Formula & Symmetry & Functional & ħω_p [eV] \\
\hline
orthorhombic Y$_6$CoRh & Pmc2$_1$ & ML-DFT (r2SCAN) & 1.5 \\